Surrogate-model predictions

At the ML-r2SCAN+rVV10 level, R-3m CuAlO2(01-12) on Pn-3m SiC2N4(100) shows a work of separation W_sep of 1 J/m².
At the ML-r2SCAN+rVV10 level, cubic MgAu (100)/cubic V3Si (100) shows a work of separation W_sep of 3.3 J/m².
According to ML-r2SCAN+rVV10, bcc W (100)/rhombohedral RbIO3 (11-20) (remark: this method failed a lab check: work of separation) has a work of separation W_sep of 4.2 J/m².
According to ML-r2SCAN+rVV10, L12 VIr3 (110)/tetragonal Cu2S (100) (remark: this method failed a lab check: work of separation) has a work of separation W_sep of 2.4 J/m².
According to ML-r2SCAN+rVV10, P-31m BaSb2O6(10-12) on F-43m AlP(100) has a work of separation W_sep of 2.7 J/m².
According to ML-r2SCAN+rVV10, orthorhombic HfTe5 (010)/trigonal La2O3 (0001) (remark: this method failed a lab check: work of separation) has a work of separation W_sep of 0.3 J/m².
At the ML-r2SCAN+rVV10 level, a Mg (0001)/Ta3N5 (110) stack (remark: this method failed its lab check) shows a work of separation W_sep of 1.1 J/m².
At the ML-r2SCAN+rVV10 level, C2/c LuNbO4(010) on P42/nmc HfO2(100) shows a work of separation W_sep of 1.1 J/m².